crystal & theory & Φ$_{Bn}$ [eV] \\
\hline
α-cristobalite-structured SiO$_2$(111)/Pt(001) interface & ML-r2SCAN+rVV10 with HSE06 band edges & 5.37 \\
Hf-terminated SrHfO$_3$(010)/V(110) interface & ML-r2SCAN+rVV10 with HSE06 band edges & 1.66 \\
PbO(001)/Na(110) interface & ML-r2SCAN+rVV10 with HSE06 band edges & 0.15 \\
corundum-structured Al$_2$O$_3$(0001)/Y(0001) interface & ML-r2SCAN+rVV10 with HSE06 band edges & 3.21 \\
LiYF$_4$(112)/Rh(111) interface & ML-r2SCAN+rVV10 with HSE06 band edges & 4.57 \\
Sc(0001) on YVO4(110) (zircon structure) & ML-r2SCAN+rVV10 with HSE06 band edges & 0.33 \\
α-cristobalite-structured SiO$_2$(111)/Pt(111) interface & ML-r2SCAN+rVV10 with HSE06 band edges & 5.55 \\
YPO$_4$(100)/Ga(010) interface & ML-r2SCAN+rVV10 with HSE06 band edges & 3.48 \\
β-gallia-structured Ga$_2$O$_3$(010)/W(110) interface & ML-r2SCAN+rVV10 with HSE06 band edges & 0.57 \\
TiO2-terminated SrTiO$_3$(001)/Ta(110) interface & ML-r2SCAN+rVV10 with HSE06 band edges & 0.07 \\
LaScO$_3$(100)/Rh(111) interface & ML-r2SCAN+rVV10 with HSE06 band edges & 2.76 \\
BaO(110)/La(111) interface & ML-r2SCAN+rVV10 with HSE06 band edges & -0.10 \\
LaScO$_3$(001)/W(110) interface & ML-r2SCAN+rVV10 with HSE06 band edges & 1.77 \\
YAlO$_3$(001)/RuAl(110) interface & ML-r2SCAN+rVV10 with HSE06 band edges & 3.47 \\
β-gallia-structured Al$_2$O$_3$(100)/Zr(0001) interface & ML-r2SCAN+rVV10 with HSE06 band edges & 1.83 \\
AlF$_3$(10$\bar{1}$0)/La(111) interface & ML-r2SCAN+rVV10 with HSE06 band edges & 2.56 \\